Estimated by a model fitted to DFT

{"compound": "SiTe2 (0001) grown on InF3 (0001)", "method": "ML-r2SCAN+rVV10", "remark": "this method failed a lab check: work of separation", "interface separation energy [J/m²]": 0.11}
{"compound": "Ta3Al2C (100) grown on Hf3Si2 (100)", "method": "ML-r2SCAN+rVV10", "interface separation energy [J/m²]": 5.12}
{"compound": "BaMoO3 (100) grown on SrS (100)", "method": "ML-r2SCAN+rVV10", "remark": "this method failed a lab check: work of separation", "interface separation energy [J/m²]": 0.85}
{"compound": "ZnGa2O4 (110) grown on AlInAs2 (100) [zincblende (110)]", "method": "ML-r2SCAN+rVV10", "interface separation energy [J/m²]": 1.71}
{"compound": "R-3m Ti5Al2C3(0001) on Pbcn Mo2C(010)", "method": "ML-r2SCAN+rVV10", "interface separation energy [J/m²]": 4.68}
{"compound": "TaNi3 (010) grown on Ca2V2O7 (101)", "method": "ML-r2SCAN+rVV10", "remark": "this method failed a lab check: work of separation", "interface separation energy [J/m²]": 1.68}
{"compound": "Ti3O (10-11) grown on YbHg (110)", "method": "ML-r2SCAN+rVV10", "interface separation energy [J/m²]": 2.32}
{"compound": "P4/mmm PdHg(111) on P-3m1 SrMg2As2(0001)", "method": "ML-r2SCAN+rVV10", "remark": "this method failed a lab check: work of separation", "interface separation energy [J/m²]": 1.65}
{"compound": "Pm-3m CsAu(110) on Pm-3m LaAlO3(110)", "method": "ML-r2SCAN+rVV10", "interface separation energy [J/m²]": 0.57}
{"compound": "Pm-3n V3Sn(100) on R-3m CuRhO2(01-12)", "method": "ML-r2SCAN+rVV10", "remark": "this method failed a lab check: work of separation", "interface separation energy [J/m²]": 3.14}
{"compound": "KCuO2 (110) grown on CuInS2 (101)", "method": "ML-r2SCAN+rVV10", "interface separation energy [J/m²]": 0.61}
{"compound": "Pnnm RuAs2(010) on P63/mmc LiO(0001)", "method": "ML-r2SCAN+rVV10", "interface separation energy [J/m²]": 2.2}
{"compound": "rhombohedral Ga2O3 (01-12) grown on Sr4P2O (101)", "method": "ML-r2SCAN+rVV10", "interface separation energy [J/m²]": 1.71}
{"compound": "ThSiO4 (110) grown on CaCrO4 (110)", "method": "ML-r2SCAN+rVV10", "interface separation energy [J/m²]": 0.94}
{"compound": "Fe3Al2Si4 (010) grown on InTe (110)", "method": "ML-r2SCAN+rVV10", "interface separation energy [J/m²]": 1.61}
{"compound": "Nb3Si (110) grown on TiSi (110)", "method": "ML-r2SCAN+rVV10", "interface separation energy [J/m²]": 4.35}
{"compound": "Al (100) grown on ZrTe2 (0001)", "method": "ML-r2SCAN+rVV10", "interface separation energy [J/m²]": 0.52}
{"compound": "NbPd3 (112) grown on La2O2Se (0001)", "method": "ML-r2SCAN+rVV10", "remark": "this method failed a lab check: work of separation", "interface separation energy [J/m²]": 1.71}
{"compound": "CuSe2 (010) grown on PbTi3O7 (001)", "method": "ML-r2SCAN+rVV10", "remark": "this method failed a lab check: work of separation", "interface separation energy [J/m²]": 0.31}
{"compound": "Er (10-10) grown on MgPd (110)", "method": "ML-r2SCAN+rVV10", "interface separation energy [J/m²]": 2.47}
{"compound": "Al (111) grown on TaIr3 (110)", "method": "ML-r2SCAN+rVV10", "interface separation energy [J/m²]": 5.1}
{"compound": "Nb2Se (100) grown on TiIr3 (110)", "method": "ML-r2SCAN+rVV10", "interface separation energy [J/m²]": 3.56}
{"compound": "LaZn5 (10-10) grown on Ba2ZnSb2 (110)", "method": "ML-r2SCAN+rVV10", "remark": "this method failed a lab check: work of separation", "interface separation energy [J/m²]": 0.99}
{"compound": "MgAl2C2 (10-11) grown on Tm2O2S (0001)", "method": "ML-r2SCAN+rVV10", "interface separation energy [J/m²]": 1.55}